| formula | symmetry | functional | remark | result |
|---|---|---|---|---|
| orthorhombic La3Hf2Ga4Ni5Bi6 | #25 | ML-DFT (r2SCAN) | - | plasma frequency 2.5 eV |
| triclinic Ca4Ti4O11 | #1 | ML-hybrid DFT (HSE06) | - | estimated E_gap 1.0 eV |
| amorphous Al64Sc30S6 oxide | - | ML-DFT (r2SCAN) | a learned potential made the glass | formation energy -3.3 eV atom⁻¹ |
| Pm-3m SrTiO3(100) on I-42d CuInSe2(110), fit 2 | - | ML-r2SCAN+rVV10 | this method failed a lab check | work of separation W_sep 0.7 J/m^2 |